# Approximate values from a learned model for known or invented materials (not simulated directly)

compound  method  remark  hole barrier from the first layer into the second [eV]
β-AlIn0.5Ga0.5O3–β-Al0.5In0.25Ga1.25O3 heterointerface on a (010) β-Al0.75Ga1.25O3 substrate  an ML model of a dielectric-dependent hybrid + spin-orbit coupling  this method failed a lab check  -0.12
Sr0.5Pb0.5Zr0.5Hf0.5O3–K0.5Na0.5SbO3 heterointerface on a (001) YAl0.25Lu0.75O3 substrate  an ML model of a dielectric-dependent hybrid + spin-orbit coupling  this method failed a lab check  1.41
SrSn0.25Ti0.75O3–Sr0.5Pb0.5Sn0.75Ti0.25O3 heterointerface on a (001) SrTiO3 substrate  an ML model of a dielectric-dependent hybrid + spin-orbit coupling  this method failed a lab check  -0.78
SrTiO3–KTa0.75Nb0.25O3 heterointerface on a (001) LaScO3 substrate  an ML model of a dielectric-dependent hybrid + spin-orbit coupling  this method failed a lab check  0.32
Sr0.5Ca0.5SnO3–La0.5Y0.5ScO3 heterointerface on a (001) KNbO3 substrate  an ML model of a dielectric-dependent hybrid + spin-orbit coupling  this method failed a lab check  -0.83
Ba0.5Sr0.5Hf0.5Sn0.5O3–Ba0.5Ca0.5ZrO3 heterointerface on a (001) Ba0.5Pb0.5ZrO3 substrate  an ML model of a dielectric-dependent hybrid + spin-orbit coupling  this method failed a lab check  -0.10
SrHfO3–LaGaO3 heterointerface on a (001) AgSbO3 substrate  an ML model of a dielectric-dependent hybrid + spin-orbit coupling  this method failed a lab check  -0.32
KNbO3–BaTi0.75Ge0.25O3 heterointerface on a (001) SrTiO3 substrate  an ML model of a dielectric-dependent hybrid + spin-orbit coupling  this method failed a lab check  -0.25
β-Al0.5In0.25Ga1.25O3–β-AlGaO3 heterointerface on a (010) β-In0.25Ga1.75O3 substrate  an ML model of a dielectric-dependent hybrid + spin-orbit coupling  this method failed a lab check  0.09
KTa0.5Sb0.5O3–NaTa0.5Sb0.5O3 heterointerface on a (001) KTaO3 substrate  an ML model of a dielectric-dependent hybrid + spin-orbit coupling  this method failed a lab check  -0.03
LaSc0.25In0.75O3/AgTaO3 on Sr0.5Pb0.5Ti0.75Ge0.25O3(001)  an ML model of a dielectric-dependent hybrid + spin-orbit coupling  this method failed a lab check  -0.42
BaTiO3–Sr0.5Pb0.5Zr0.75Ti0.25O3 heterointerface on a (001) Sr0.5Pb0.5HfO3 substrate  an ML model of a dielectric-dependent hybrid + spin-orbit coupling  this method failed a lab check  -0.43